Estimates for ideal, clean interfaces

1. film of monoclinic Pt3Si(110) on tetragonal CuAu(101): ML-estimated r2SCAN+rVV10 ideal work of separation 3 J m⁻²
2. film of orthorhombic W2C(101) on tetragonal CdSnAs2(101): ML-estimated r2SCAN+rVV10 (remark: this method failed a lab check: work of separation) ideal work of separation 2.8 J m⁻²
3. Pt3Sn(111) coating on Ti-terminated 211 MAX-structured Ti2GaC(0001): ML-estimated r2SCAN+rVV10 (remark: this method has passed no lab check, and failed one on pairs that react) ideal work of separation 5 J m⁻²
4. film of B20 PdGa(110) on tetragonal Hf3Si2(100): ML-estimated r2SCAN+rVV10 ideal work of separation 3.8 J m⁻²
5. film of orthorhombic Ag3Sn(001) on orthorhombic RbO(011): ML-estimated r2SCAN+rVV10 (remark: this method failed a lab check: work of separation) ideal work of separation 0.5 J m⁻²
6. Nb(110) coating on CrB-structured NbB(010): ML-estimated r2SCAN+rVV10 (remark: this method has passed no lab check, and failed one on pairs that react) ideal work of separation 4.4 J m⁻²
7. film of orthorhombic Y3Ge4(001) on ilmenite-type CaSnO3(01-12): ML-estimated r2SCAN+rVV10 (remark: this method failed a lab check: work of separation) ideal work of separation 2.2 J m⁻²
8. film of cubic NdSe(100) on hexagonal AlN(10-10): ML-estimated r2SCAN+rVV10 (remark: this method failed a lab check: work of separation) ideal work of separation 1.3 J m⁻²
9. film of fcc Pd(111) on cubic GaAs(111)B: ML-estimated r2SCAN+rVV10 (remark: this method failed a lab check: work of separation) ideal work of separation 2.7 J m⁻²
10. film of orthorhombic SrGa2Te4(110) on 4H-CdBr2(0001): ML-estimated r2SCAN+rVV10 ideal work of separation 0.2 J m⁻²
11. Pm-3m TbMg(100) on P-6m2 MoC(10-10): ML-estimated r2SCAN+rVV10 ideal work of separation 3.9 J m⁻²
12. P63/mmc BaAgSb(10-10) on Fm-3m K2SnCl6(110): ML-estimated r2SCAN+rVV10 ideal work of separation 1.1 J m⁻²
13. film of trigonal Li2ZrF6(10-10) on orthorhombic Cs2P3(001): ML-estimated r2SCAN+rVV10 ideal work of separation 0.2 J m⁻²
14. Os(0001) coating on TiAl-terminated antiperovskite-structured Ti3AlC(001): ML-estimated r2SCAN+rVV10 (remark: this method has passed no lab check, and failed one on pairs that react) ideal work of separation 4.5 J m⁻²
15. Cmc21 Si2N2O(010) on R-3m KNdTe2(10-14): ML-estimated r2SCAN+rVV10 ideal work of separation 1.5 J m⁻²
16. film of cubic BaF2(110) on monoclinic LuTaO4(11-1): ML-estimated r2SCAN+rVV10 ideal work of separation 0.7 J m⁻²
17. Pm-3m LaZn(111) on 4H SiC(0001)A: ML-estimated r2SCAN+rVV10 (remark: this method failed a lab check: work of separation) ideal work of separation 3.7 J m⁻²
18. film of hexagonal Pt2Si3(10-10) on orthorhombic SiSe2(110): ML-estimated r2SCAN+rVV10 (remark: this method failed a lab check: work of separation) ideal work of separation 0.3 J m⁻²
19. film of tetragonal Ni3P(110) on tetragonal TaMoN(001): ML-estimated r2SCAN+rVV10 ideal work of separation 2.2 J m⁻²
20. film of spinel MgSc2S4(100) on tetragonal BaHI(001): ML-estimated r2SCAN+rVV10 ideal work of separation 0.3 J m⁻²
21. P21/m Ir4Si5(001) on Fdd2 Sr3P4(010): ML-estimated r2SCAN+rVV10 (remark: this method failed a lab check: work of separation) ideal work of separation 1.5 J m⁻²
22. film of cubic SiC2N4(110) on orthorhombic BaB2Se6(001): ML-estimated r2SCAN+rVV10 ideal work of separation 0.2 J m⁻²
23. film of orthorhombic YGe(010) on C15 YPt2(110): ML-estimated r2SCAN+rVV10 ideal work of separation 3 J m⁻²
24. P-6m2 NbN(10-11) on P-3m1 PtTe2(0001): ML-estimated r2SCAN+rVV10 ideal work of separation 1.9 J m⁻²